{"compound": "IrPdGe", "space_group": "Pnma", "method": "ML-r²SCAN", "width of the photon-energy range with hyperbolic dispersion [eV]": 0.000}
{"compound": "CuSi2Sb2IrW", "space_group": "No. 1", "method": "ML-r²SCAN", "width of the photon-energy range with hyperbolic dispersion [eV]": 0.000}
{"compound": "La3Pt5Ga", "space_group": "Imma", "method": "ML-r²SCAN", "width of the photon-energy range with hyperbolic dispersion [eV]": 0.000}
{"compound": "Fe2CaC2", "space_group": "No. 139", "method": "ML-r²SCAN", "width of the photon-energy range with hyperbolic dispersion [eV]": 0.000}
{"compound": "MgCa2Sr5", "space_group": "No. 55", "method": "ML-r²SCAN", "width of the photon-energy range with hyperbolic dispersion [eV]": 0.000}
{"compound": "RhCa4", "space_group": "No. 64", "method": "ML-r2SCAN+rVV10", "width of the photon-energy range with hyperbolic dispersion [eV]": 0.000}
{"compound": "Pd8AlHf2", "space_group": "No. 123", "method": "ML-r²SCAN", "width of the photon-energy range with hyperbolic dispersion [eV]": 0.000}
{"compound": "Zr4Ir2RuMg", "space_group": "No. 12", "method": "ML-r²SCAN", "width of the photon-energy range with hyperbolic dispersion [eV]": 0.000}
{"compound": "SnTi5Sb2", "space_group": "No. 140", "method": "ML-r²SCAN", "width of the photon-energy range with hyperbolic dispersion [eV]": 0.000}
{"compound": "Li2K5Te2", "space_group": "No. 129", "method": "ML-r²SCAN", "width of the photon-energy range with hyperbolic dispersion [eV]": 0.514}
{"compound": "W2Ti6MgYb3N12", "space_group": "No. 160", "method": "ML-r²SCAN", "width of the photon-energy range with hyperbolic dispersion [eV]": 0.000}
{"compound": "AuAg6Mg2", "space_group": "No. 136", "method": "ML-r²SCAN", "width of the photon-energy range with hyperbolic dispersion [eV]": 0.000}
{"compound": "RuLaGe3", "space_group": "No. 107", "method": "ML-r²SCAN", "width of the photon-energy range with hyperbolic dispersion [eV]": 0.000}
{"compound": "CoMn3Pr2Ge4", "space_group": "No. 115", "method": "ML-r²SCAN", "width of the photon-energy range with hyperbolic dispersion [eV]": 0.000}
{"compound": "Cu3Au5", "space_group": "P4/mmm", "method": "ML-r²SCAN", "width of the photon-energy range with hyperbolic dispersion [eV]": 0.000}
{"compound": "YRu2Al10", "space_group": "Cmcm", "method": "ML-r²SCAN", "width of the photon-energy range with hyperbolic dispersion [eV]": 0.000}
{"compound": "AlTh2", "space_group": "No. 140", "method": "ML-r²SCAN", "width of the photon-energy range with hyperbolic dispersion [eV]": 0.000}
{"compound": "RhPt12Ni5Ba2", "space_group": "No. 55", "method": "ML-r²SCAN", "width of the photon-energy range with hyperbolic dispersion [eV]": 0.000}
{"compound": "TaCoNi2", "space_group": "Amm2", "method": "ML-r²SCAN", "width of the photon-energy range with hyperbolic dispersion [eV]": 0.000}
{"compound": "Zr3Al2Cu6", "space_group": "I422", "method": "ML-r²SCAN", "width of the photon-energy range with hyperbolic dispersion [eV]": 0.000}
{"compound": "Mg5SeSi6", "space_group": "Cmmm", "method": "ML-r²SCAN", "width of the photon-energy range with hyperbolic dispersion [eV]": 0.003}
{"compound": "Ca2PtGa3", "space_group": "Fmmm", "method": "ML-r²SCAN", "width of the photon-energy range with hyperbolic dispersion [eV]": 0.000}
{"compound": "Tm2Sr3P4", "space_group": "No. 12", "method": "ML-r²SCAN", "width of the photon-energy range with hyperbolic dispersion [eV]": 0.001}
{"compound": "SnRh8Y3", "space_group": "No. 64", "method": "ML-r²SCAN", "width of the photon-energy range with hyperbolic dispersion [eV]": 0.000}
{"compound": "Ti5Ge", "space_group": "No. 123", "method": "ML-r²SCAN", "width of the photon-energy range with hyperbolic dispersion [eV]": 0.000}
{"compound": "Ba3Sr5Ga4Si3Ge7", "space_group": "Amm2", "method": "ML-r²SCAN", "width of the photon-energy range with hyperbolic dispersion [eV]": 0.113}
{"compound": "Cu4V2Zr", "space_group": "No. 71", "method": "ML-r²SCAN", "width of the photon-energy range with hyperbolic dispersion [eV]": 0.000}
{"compound": "Ti2Nb3Sc4", "space_group": "P-3m1", "method": "ML-r²SCAN", "width of the photon-energy range with hyperbolic dispersion [eV]": 0.000}
{"compound": "Cu2EuSrSi2", "space_group": "No. 164", "method": "ML-r²SCAN", "width of the photon-energy range with hyperbolic dispersion [eV]": 0.115}
{"compound": "BiBa4SbN", "space_group": "No. 107", "method": "ML-r2SCAN+rVV10", "width of the photon-energy range with hyperbolic dispersion [eV]": 0.002}
{"compound": "Ti6Ca8C5S4N2", "space_group": "No. 12", "method": "ML-r²SCAN", "width of the photon-energy range with hyperbolic dispersion [eV]": 0.109}
{"compound": "Ni2Ca3", "space_group": "No. 164", "method": "ML-r²SCAN", "width of the photon-energy range with hyperbolic dispersion [eV]": 0.000}